Surrogate-model predictions for known or invented materials (not calculations).

In0.125Al0.125Ga0.75As/InP heterostructure on GaAs(110)
functional: ML-HSE06 + spin-orbit coupling
remark: this method failed a lab check
band offset CBM(second layer) − CBM(first layer): -0.12 eV

triclinic Zr2Pt3CuSi4 (P1, No. 1)
functional: ML-r²SCAN
bulk modulus K: 182 GPa

amorphous Ge0.39Te0.08Se0.53
functional: ML-r²SCAN
remark: a learned potential made the glass
ε_s: 13.1

amorphous Si0.16As0.16Se0.68
functional: ML-HSE06
remark: a learned potential made the glass
estimated E_g excluding tail states: 2.55 eV

triclinic Y17Zr6VO36 (P1, No. 1)
functional: an ML model of an optimally tuned hybrid with spin-orbit coupling
estimated band gap E_g: 2.07 eV

monoclinic PrAl3(BO3)4, vanadium substituting for Pr
functional: ML-r²SCAN with HSE06 band edges
remark: further charges may be stable; 4f levels left out
transition level ε(-/0) measured from the VBM: 3.91 eV

orthorhombic Ga3MoO3 (Pmm2, No. 25)
functional: ML-r²SCAN
heat of formation: -1.41 eV per atom

orthorhombic La5Y5CrPtAu4 (Pbam, No. 55)
functional: ML-r²SCAN
estimated band gap E_g: 0.00 eV

tetragonal Lu3MgMn6Si5Ge6 (001) (I4/mmm, No. 139)
functional: ML-RPBE
RPBE adsorption energy of CH3: 0.48 eV

LiCu3Ga4S8 (P-4), (001) surface
functional: ML-r²SCAN+rVV10
specific surface energy: 0.83 J/m^2

orthorhombic Y9Al24Zn9Ni2Au (Immm, No. 71)
functional: ML-r²SCAN
estimated band gap E_g: 0.00 eV

InSe monolayer in contact with Zr (0001)
functional: ML-r²SCAN+rVV10 with HSE06 band edges
remark: this method failed a lab check
electron injection barrier: 0.98 eV

LiBiSe2 (R-3m), (10-14) surface
functional: ML-r²SCAN+rVV10
VBM depth below vacuum: 4.92 eV

hexagonal Ti (10-10)/cubic PbS (111) interface, lattice match 4
functional: ML-r²SCAN+rVV10 with HSE06 band edges
remark: this method failed a lab check
electron injection barrier: -0.31 eV

LaAl0.5Y0.5O3/Sr0.5Pb0.5TiO3 heterostructure on SrHf0.25Ti0.75O3(001)
functional: an ML model of a dielectric-dependent hybrid + spin-orbit coupling
remark: this method failed a lab check
band offset CBM(second layer) − CBM(first layer): -3.14 eV

Pt(001) on LaAlO3(10−14) (rhombohedral perovskite structure)
functional: ML-r²SCAN+rVV10
remark: this method failed a lab check
work of separation W_sep: 1.52 J/m^2

monoclinic LiHgNpO5 (C2/c, No. 15), lithium–neptunium anti-site defect pair, charge: 0
functional: ML-r²SCAN
formation energy of a pair of neighbouring anti-site defects: 3.80 eV

SrAu2S2 (I41/amd), S vacancy, in the growth that favours it most
functional: ML-r²SCAN with HSE06 band edges
remark: further charges may be stable
defect formation energy E^f for a mid-gap Fermi level: 1.75 eV

Sb (0001) bonded to MoO2 (−101)
functional: ML-r²SCAN+rVV10
remark: this method failed a lab check
work of separation W_sep: 0.33 J/m^2

a-ZrO2–Y3Mg interface
functional: ML-r²SCAN
remark: a learned potential made the glass; this method failed a lab check
effective metal work function: 3.57 eV

amorphous Si38Cu32B30 oxynitride with 47% N
functional: ML-r²SCAN+rVV10
remark: a learned potential made the glass
material density: 3.16 g/cm^3

monoclinic Ba3Ge2As4 (P21/c, No. 14)
functional: ML-HSE06
estimated band gap E_g: 1.24 eV

MgCdTeS (R3m)
functional: ML-HSE06
optical permittivity ε_opt: 5.42

orthorhombic AgUSbO6 (Fmm2, No. 42)
functional: ML-r²SCAN
estimated band gap E_g: 1.25 eV

rutile RuO2 (100) covered by fcc Ni (110)
functional: ML-r²SCAN+rVV10
remark: this method failed a lab check
work of separation W_sep: 2.77 J/m^2

orthorhombic Ca2HfO4 (Pbca, No. 61)
functional: ML-r²SCAN
remark: without LO-TO splitting
highest Γ-point phonon frequency: 726 cm-1

hexagonal LiO (11-20) covered by cubic Si (110)
functional: ML-r²SCAN+rVV10
remark: this method failed a lab check
work of separation W_sep: 4.68 J/m^2

trigonal Sb2Te (0001) covered by trigonal BaMg2P2 (0001)
functional: ML-r²SCAN+rVV10
remark: this method failed a lab check
work of separation W_sep: 0.48 J/m^2

cubic TaN (100) covered by tetragonal ZnSnAs2 (101), lattice match 2
functional: ML-r²SCAN+rVV10
remark: this method failed a lab check
work of separation W_sep: 1.27 J/m^2

orthorhombic Al2CrSbO8 (Cmmm, No. 65)
functional: ML-r²SCAN+U
remark: without LO-TO splitting
highest Γ-point phonon frequency: 824 cm-1

orthorhombic Hf2Zr4CuB8 (Cmcm, No. 63)
functional: ML-r²SCAN
G: 171 GPa

hexagonal Mn2Nb4B2W5 (P-6m2, No. 187)
functional: ML-r²SCAN
heat of formation: -0.18 eV per atom